Nb, Ir as a dilute alloying solute by ML-r²SCAN -> enthalpy of solution from the pure element -1.8 eV
disilicon dinitride oxide (110) contacted by Ta2Ni(211) by ML-r2SCAN+rVV10 with HSE06 band edges (remark: this method failed a lab check) -> n-type barrier height 3.6 eV
La3SmC3Se3O [Cc, no. 9] by ML-r²SCAN -> low-frequency dielectric constant 19
Si18Sc14.2Mg5.2O62.5 glass by ML-r²SCAN (remark: a learned potential made the glass) -> estimated Eg (with band tails) 4.3 eV
amorphous Hf64Y19Zr12Ti5 oxide by ML-r2SCAN+rVV10 (remark: a learned potential made the glass) -> modulus of elasticity in tension 140 GPa
Ba2V2O7 [P-1, no. 2], point defect Mo_V by an ML model of the study of a defect (r2SCAN, against HSE06's band edges) (remark: further charges may be stable) -> defect formation energy E_f (EF at midgap, most favorable chemical potentials) -0.7 eV
MoFe2B4(112) [Immm, no. 71] by ML-r²SCAN -> work function 4.9 eV
FeSc2O4 [Fd-3m, no. 227] by ML-HSE -> ion-clamped dielectric constant 4.1
P12.7Nb11.5Lu6.1O69.7 glass by ML-r2SCAN+rVV10 (remark: a learned potential made the glass) -> formation energy -2.9 eV per atom
CaVP [Pnma], (210) surface by ML-r²SCAN -> work function 3.1 eV
MgCrO4 [P-1, no. 2] by ML-r²SCAN -> formation enthalpy -2.3 eV per atom
Ni4IrSe4(010) [P21/c, no. 14] by ML-r²SCAN -> work function 5.0 eV
Y2Zn3Ge [Pmm2, no. 25], neutral point defect Vac_Ge, Ge-rich by ML-r²SCAN -> formation energy E_f 2.9 eV
Rb5AgP2 [P63/mmc, no. 194] by ML-r2SCAN+rVV10 -> conduction-band effective mass 0.27 m_e
CuMg4O5(113) [C2/m, no. 12] by ML-r2SCAN+U -> valence band maximum below the vacuum level 4.9 eV
amorphous Sb23Sn28Te32Se17 by ML-r2SCAN+rVV10 (remark: a learned potential made the glass) -> modulus of elasticity in tension 25 GPa
zinc hexafluorostannate (11-20)/germanium(100) junction by ML-r2SCAN+rVV10 with HSE06 band edges -> valence-band edge of ZnSnF6 above that of Ge -5.8 eV
CuIn3P2Te2 [P-4m2, no. 115], point defect C_P by ML-r2SCAN+rVV10 with HSE06 band edges (remark: further charges may be stable) -> trap level Et − Ev (0/−1) 0.0 eV
Y3Hf2N4 [C2/m, no. 12] by ML-r²SCAN -> bulk modulus B 165 GPa
sodium yttrium sulfide (10-11)/BaNbO3(100) stack by ML-r2SCAN+rVV10 (remark: this method failed a lab check) -> work per unit area to separate the interface into two free surfaces 1.1 J m⁻²
SrYAgSe2S [Cmcm] by ML-r²SCAN -> ion-clamped dielectric constant 6.4
Ba3Mn3Si2 [P63/mmc], (0001) surface by ML-r²SCAN -> work function 2.3 eV
barium germanate (001) contacted by fcc cobalt(111), fit 2 by ML-r2SCAN+rVV10 with HSE06 band edges (remark: this method failed a lab check) -> n-type barrier height 1.1 eV
iridium(111) contact to 1L hafnium disulfide by ML-r2SCAN+rVV10 -> unrelaxed work of separation W_sep 1.4 J m⁻²